Ac₄GdY₄Sc₃TiN [P3̄m1, no. 164]; ML-r2SCAN; intrinsic resistivity at 300 K 134 μΩ-cm